ML estimates for real and hypothetical materials (not calculations).

Calculations on SrRu$_{4}$As$_{12}$ skutterudite with ML-DFT (r2SCAN) yield an absorption of a small sphere in water (400 to 700 nm) of 5.31 μm²/μm³. With ML-r2SCAN+U, we obtain for Ba2CeTi2N7 [I4/mmm] a magnetic moment of 0.001 μB per atom. Calculations on the cobalt phosphide Co$_{5}$P [#38] with ML-DFT (r2SCAN) yield an absorption of a small sphere in water (700 to 1350 nm) of 3.77 μm²/μm³. Calculations on LaSeI [#129] with ML-r2SCAN+rVV10 yield an isochoric specific heat at 298 K of 0.211 J/(g K). Calculations on Li$_{2}$Al$_{9}$In$_{26}$Ge$_{2}$As$_{2}$P$_{31}$ [#2] with ML-DFT (r2SCAN) yield a hole polaron mass of 0.76 m_e. Calculations on RbPSeS$_{2}$ [#71] with ML-r2SCAN+rVV10 yield a highest phonon frequency of 670 cm-1. With ML-r2SCAN with spin–orbit coupling, we obtain for the strontium platinum fluoride SrPtF$_{6}$ [#166] a valence spin splitting coefficient α of 0.0000 eV Å. With ML-DFT (r2SCAN), we obtain for the sodium fluoride Na$_{5}$F$_{3}$ [#164] a states at the Fermi level of 0.124 per eV per atom.